Estimates for ideal, clean interfaces

We ran ML-estimated r2SCAN+rVV10 on Hf(0001) [P6$_{3}$/mmc]/AlB$_{2}$(0001) [P6/mmm] and found that its interfacial work of separation is 5.8 J/m2. When As(0001) [R-3m]/TmMg(110) [Pm-3m] is calculated with ML-estimated r2SCAN+rVV10, the interfacial work of separation is 2 J/m2. We ran ML-estimated r2SCAN+rVV10 on TaTe$_{2}$(20-1) [C2/m]/ZrIr$_{3}$(111) [Pm-3m] and found that its interfacial work of separation is 1.7 J/m2. When Pnnm CuSe2(010) on P6322 Ni3N(11-21) is calculated with ML-estimated r2SCAN+rVV10, the interfacial work of separation is 2 J/m2. When Pm-3m TmMg(100) on Pm-3m Ti3AlC(100) is calculated with ML-estimated r2SCAN+rVV10, the interfacial work of separation is 2.6 J/m2. We ran ML-estimated r2SCAN+rVV10 on TaGe$_{2}$(10-10) [P6$_{2}$22]/TiC(100) [Fm-3m] and found that its interfacial work of separation is 2.3 J/m2. When P4/mbm Ta3B2(110) on Pnma GeS(100) is calculated with ML-estimated r2SCAN+rVV10 (remark: this method failed a lab check: work of separation), the interfacial work of separation is 2.9 J/m2. When P-421c Pd4S(100) on Cmc21 K2Se3(010) is calculated with ML-estimated r2SCAN+rVV10 (remark: this method failed a lab check: work of separation), the interfacial work of separation is 1.9 J/m2. When CdGeAs$_{2}$(101) [I-42d]/As$_{2}$Te$_{3}$(201) [C2/m] is calculated with ML-estimated r2SCAN+rVV10, the interfacial work of separation is 0.3 J/m2. When SrCaSn(001) [Pnma]/NaMgAs(001) [P4/nmm] is calculated with ML-estimated r2SCAN+rVV10, the interfacial work of separation is 0.6 J/m2. We ran ML-estimated r2SCAN+rVV10 on Pnnm NiSb2(101) on P63/mmc PtSb(10-11) and found that its interfacial work of separation is 1.7 J/m2. We ran ML-estimated r2SCAN+rVV10 on TaSi$_{2}$(0001) [P6$_{4}$22]/BaMoO$_{3}$(100) [Pm-3m] and found that its interfacial work of separation is 2.7 J/m2. When OsAs$_{2}$(010) [Pnnm]/Tb$_{2}$O$_{2}$Te(102) [I4/mmm] is calculated with ML-estimated r2SCAN+rVV10, the interfacial work of separation is 0.7 J/m2. When Sr$_{2}$NI(0001) [R-3m]/Bi$_{4}$O$_{7}$(010) [P-1] is calculated with ML-estimated r2SCAN+rVV10, the interfacial work of separation is 0.2 J/m2. When ZrTe$_{3}$(10-1) [P2$_{1}$/m]/ZrTe(10-10) [P-6m2] is calculated with ML-estimated r2SCAN+rVV10, the interfacial work of separation is 0.5 J/m2. When Ni(001) on a ZrO$_{2}$(110) (polar orthorhombic hafnia structure) substrate is calculated with ML-estimated r2SCAN+rVV10 (remark: this method failed a lab check: a work of adhesion's change between two substrates), the interfacial work of separation is 2.1 J/m2. When Fm-3m TiN(100) on Fm-3m Rh(111) is calculated with ML-estimated r2SCAN+rVV10, the interfacial work of separation is 2.9 J/m2. We ran ML-estimated r2SCAN+rVV10 on V$_{2}$O$_{5}$(001) [P2$_{1}$/m]/CdZnTe$_{2}$(112) [P-4m2] [zincblende (110)] and found that its interfacial work of separation is 0.5 J/m2. When FeRh(110) [Pm-3m]/Li$_{2}$CeP$_{2}$(0001) [P-3m1] is calculated with ML-estimated r2SCAN+rVV10 (remark: this method failed a lab check: work of separation), the interfacial work of separation is 1.6 J/m2. We ran ML-estimated r2SCAN+rVV10 on NbAs(001) [I4$_{1}$md]/GeTe(11-20) [R3m] (remark: this method failed a lab check: work of separation) and found that its interfacial work of separation is 2.9 J/m2. When In(001) [I4/mmm]/Bi(0001) [R-3m] is calculated with ML-estimated r2SCAN+rVV10, the interfacial work of separation is 0.5 J/m2. When YbPd(110) [Pm-3m]/Co$_{2}$AlSi$_{2}$(01-11) [P-3m1] is calculated with ML-estimated r2SCAN+rVV10, the interfacial work of separation is 2.5 J/m2. We ran ML-estimated r2SCAN+rVV10 on Nb(100) [Im-3m]/TiS$_{3}$(001) [P2$_{1}$/m] (remark: this method failed a lab check: work of separation) and found that its interfacial work of separation is 3.8 J/m2. We ran ML-estimated r2SCAN+rVV10 on Cmcm HfSi2(021) on Cmcm NbB(010) and found that its interfacial work of separation is 4.1 J/m2.